Surrogate-model predictions

monoclinic CaGa<sub>4</sub>O<sub>7</sub>(20-1) on hexagonal lithium arsenide (10-10) / ML-r2SCAN+rVV10 / ideal work of separation (W<sub>sep</sub>): 2.1 J/m^2
tetragonal niobium phosphide (001) on tetragonal zinc gallium telluride (001) / ML-r2SCAN+rVV10 (remark: this method failed a lab check: work of separation) / ideal work of separation (W<sub>sep</sub>): 2.5 J/m^2
P-31m Ta2N(10-10) on R-3c InF3(10-14) / ML-r2SCAN+rVV10 (remark: this method failed a lab check: work of separation) / ideal work of separation (W<sub>sep</sub>): 3.1 J/m^2
rhombohedral Bi<sub>3</sub>Se<sub>4</sub>(0001) on cubic nickel monoaluminide (110) / ML-r2SCAN+rVV10 / ideal work of separation (W<sub>sep</sub>): 1.2 J/m^2